* Ta3SnPb2N3O9 (P1): ML-r²SCAN+rVV10 bulk modulus 135 GPa